Estimates for ideal, clean interfaces

formula & method & remark & work of separation [J/m²] \\
\hline
beryllium(0001) bonded to lithium niobate (11−20) & surrogate r²SCAN+rVV10 & this method failed a lab check: a work of adhesion's change between two substrates & 1.36 \\
cubic HoTl(111) grown on orthorhombic BaAu2P4(001) & surrogate r²SCAN+rVV10 & this method failed a lab check: work of separation & 2.25 \\
zinc(0001) bonded to yttrium orthosilicate (001) & surrogate r²SCAN+rVV10 & this method failed a lab check: a work of adhesion's change between two substrates & 0.83 \\
cubic dirhodium phosphide (111) grown on cubic TmIn3(100) & surrogate r²SCAN+rVV10 & - & 2.77 \\